Machine-learning estimates, not calculations

Task: estimate the surrogate r²SCAN+rVV10 result for orthorhombic Y3Ge4(001) deposited on orthorhombic ZrTe5(021).
Answer: W_sep 1.39 J m-2

Q: What does surrogate r²SCAN+rVV10 give for orthorhombic Mo2C(010) deposited on cubic YIr2(111)?
A: The W_sep is 4.11 J m-2.

Q: What does surrogate r²SCAN+rVV10 give for tetragonal CuAl2(110) deposited on cubic Pd3Sn(111)?
A: The W_sep is 3.11 J m-2.

Task: estimate the surrogate r²SCAN+rVV10 result for La(111) on Ti-ended Ti3SiC2(0001) (312 MAX structure) (remark: this method has passed no lab check, and failed one on pairs that react).
Answer: W_sep 2.63 J m-2

Task: estimate the surrogate r²SCAN+rVV10 result for cubic K2Pt(111) deposited on 6H SiC(0001)A.
Answer: W_sep 1.76 J m-2

Task: estimate the surrogate r²SCAN+rVV10 result for tetragonal Ta2Se(001) deposited on rhombohedral AgInO2(01-12) (remark: this method failed a lab check: work of separation).
Answer: W_sep 0.71 J m-2

Q: What does surrogate r²SCAN+rVV10 give for cubic CdTe(100) deposited on ilmenite-type CaSnO3(0001)?
A: The W_sep is 0.55 J m-2.

Q: What does surrogate r²SCAN+rVV10 give for cubic LiZn(111) deposited on cubic CoSi(100)?
A: The W_sep is 2.08 J m-2.